Rough figures, taken from calculations and perturbed at random.

Our approximate DFT-r2SCAN estimate of the 3D migration energy Em (upper bound) for C migration by the vacancy mechanism in GeO2 (P3121, α-quartz, on O's site, paired with a vacancy of O, charge -2) is 2.9 eV.
Evaluating the band offset CBM(GaSb) − CBM(InAs0.875P0.125) for the interface of InAs0.875P0.125 with gallium antimonide, pseudomorphic on GaSb(001) with approximate HSE06 + spin-orbit coupling gives 0.7 eV.
Within approximate DFT-HSE06, the pairing energy (positive if bound) for EF at midgap for a magnesium atom occupying an indium lattice site adjacent to a carbon atom occupying a phosphorus lattice site in zinc-blende InP comes to about -0.7 eV.
The approximate DFT-HSE06 prediction for the pairing energy (positive if bound) for neutral pair from neutral constituents of Al on Ga's site next to a vacancy of In in InGaZnO4 (P2/m, an ordered alloy) (remark: the host may rearrange around Al_Ga–v_In(0); Al_Ga–v_In can rearrange into a lower defect; the host may rearrange around v_In(0)) is about 0.14 eV.
Note that the approximate DFT-r2SCAN diffusion activation energy for diffusion of the Zr_{Al}-V_{Al} complex in Al (Fm-3m, #225, fcc) is 2.3 eV.
Modelling an interstitial hydrogen atom adjacent to substitutional tin in diamond (C) with approximate DFT-HSE06, one finds that the pairing energy (positive if bound) for neutral pair from neutral constituents is about -0.23 eV.
